Neural-network predictions for possibly hypothetical materials (not calculations):

Q: What does ML-r2SCAN+rVV10 with HSE06 band edges give for ThSe₂(100) (Pnma)/HfO₂(001) (P4₂/nmc), fit 2?
A: The valence band discontinuity ΔE_v (positive if higher in ThSe₂) is 3.1 eV.

Q: What does ML-r²SCAN give for a (114)-oriented SrIn₂Sn₂ surface [I4/mmm, No. 139]?
A: The carbon adsorption energy calculated with the r²SCAN functional is 4.1 eV.

Q: What does ML-r2SCAN+rVV10 give for ML antimonene supported on TiC(100)?
A: The work of adhesion W_adh for rigid separation is 0.6 J/m².

Task: estimate the ML-r2SCAN+rVV10 with HSE06 band edges result for Tb on Ho's site in KHoTe4 [P4/nbm] (in the growth that favours it most) (remark: further charges may be stable).
Answer: defect formation energy E^f for a mid-gap Fermi level 0.0 eV

Q: What does ML-r2SCAN+rVV10 with HSE06 band edges give for the S self-interstitial in SrCa₂S₃ [P3̄m1, No. 164] (at the chemical potential limit most favorable to the defect) (remark: further charges may be stable)?
A: The defect formation energy E^f for a mid-gap Fermi level is 1.8 eV.

Q: What does ML-r2SCAN+rVV10 give for ML PbI₂ supported on Au(110)?
A: The work of adhesion W_adh for rigid separation is 0.5 J/m².

Q: What does ML-r2SCAN+rVV10 give for ML BiOBr supported on Y(0001)?
A: The work of adhesion W_adh for rigid separation is 1.7 J/m².

Task: estimate the ML-r2SCAN+rVV10 result for C16H10NaClN2O4 [Pc].
Answer: m_h 8 mₑ

Q: What does ML-r²SCAN give for the (0001) surface of CaZr2O2 [R-3m]?
A: The γ_surf is 1.5 J/m².

Task: estimate the ML-r²SCAN result for OsTi on amorphous HfO₂, interfacial oxygen 4.5 nm⁻² (remark: a learned potential made the glass).
Answer: work of adhesion W_ad for rigid separation 3.9 J/m²

Task: estimate the ML-r²SCAN result for CaZr on amorphous HfO2 (remark: a learned potential made the glass; this method failed a lab check).
Answer: effective workfunction Φ_eff 3.3 eV

Task: estimate the ML-r²SCAN result for cerium monotelluride [Fm3̄m, No. 225].
Answer: ħω_p (r²SCAN) 3.6 eV

Task: estimate the ML-r2SCAN+rVV10 result for the SiO₂(001) (α-cristobalite structure)/Cu(111) interface (remark: this method failed a lab check).
Answer: work of separation (WoS) 1.6 J/m²

Q: What does ML-r2SCAN+rVV10 give for MgCaCl₄ [P2/m, No. 10] (temperature: 300)?
A: The r2SCAN-BTE orientationally averaged lattice thermal conductivity at 300 K in the isotopically pure limit is 3.2 W/(m·K).

Task: estimate the ML-r²SCAN result for a film of ZrW₂ on Ge(111).
Answer: interfacial energy 0.1 J/m²

Q: What does ML-r²SCAN give for Fe₃Co₂Rh₂ [R3̄m, No. 166]?
A: The estimated band-gap energy is 0.0 eV.

Task: estimate the ML-HSE result for Fe₂ZnPd [P4/mmm, No. 123].
Answer: estimated band-gap energy 0.0 eV

Task: estimate the ML-r²SCAN result for Tl₃W₂Ge₂N₈ [Pc, No. 7].
Answer: bulk modulus K 55 GPa

Q: What does ML-r²SCAN give for potassium niobium oxide [R3c, No. 161]?
A: The high-frequency dielectric constant is 4.7.

Task: estimate the ML-r2SCAN+rVV10 result for Pnma LaScO3(100) on P41212 SiO2(101) (remark: this method failed a lab check).
Answer: work of interfacial separation 2.7 J/m²

Task: estimate the ML-r2SCAN+rVV10 result for Ba₃ZnO [Pm3̄m, No. 221].
Answer: shear modulus G 16 GPa

Task: estimate the ML-r²SCAN result for melt-quenched amorphous yttrium silicon aluminum titanium oxide (Y₀.₅Si₀.₃₁Al₀.₁₃Ti₀.₀₆O₁.₆₈₅) (remark: a learned potential made the glass).
Answer: energy of formation (E_form) -3.4 eV/atom

Q: What does ML-r²SCAN give for Nb₃Ta on amorphous HfO₂, interfacial oxygen 4.5 nm⁻² (remark: a learned potential made the glass; this method failed a lab check)?
A: The effective workfunction Φ_eff is 4.0 eV.

Task: estimate the ML-r²SCAN result for Na₁₅Ta₃Sb₂O₂₀ [P1, No. 1].
Answer: ε_∞ (r2SCAN) 3.1

Task: estimate the ML-r²SCAN result for melt-quenched amorphous silicon magnesium titanium oxide (Si₀.₆₉Mg₀.₂₃Ti₀.₀₈O₁.₇₇) (remark: a learned potential made the glass).
Answer: energy of formation (E_form) -2.9 eV/atom

Q: What does ML-r2SCAN+rVV10 give for amorphous S92Al4Ti4 oxide (remark: a learned potential made the glass)?
A: The ρ is 2.9 g/cm³.

Task: estimate the ML-r²SCAN result for Sr₃Ta₂Hg [P4/nmm, No. 129].
Answer: shear modulus G 16 GPa

Task: estimate the ML-r²SCAN result for melt-quenched amorphous Co-P-Si (26 at.% P and 15 at.% Si, balance Co) (remark: a learned potential made the glass; the modulus is about 15% above a fully relaxed glass's).
Answer: Young's modulus of elasticity 183 GPa

Q: What does ML-r2SCAN+rVV10 give for the B-terminated HfB₂(0001) (aluminium diboride type)/Pd(111) interface (remark: this method failed a lab check)?
A: The work of separation (WoS) is 4.6 J/m².

Task: estimate the ML-r²SCAN result for a film of TiAl₃ on GaN(0001).
Answer: interfacial energy -0.9 J/m²

Q: What does ML-r2SCAN+U give for a (102)-oriented Zn₂Fe(PO₄)₂·4H₂O surface [P2₁/c, No. 14] (from the bulk band edges)?
A: The VBM depth below vacuum is 5.6 eV.

Task: estimate the ML-r2SCAN, quasi-harmonic to first order result for CuCo₇ [Fm3̄m, No. 225].
Answer: direction-averaged linear expansion coefficient α_L(300 K) computed with the r2SCAN functional 11 ppm/K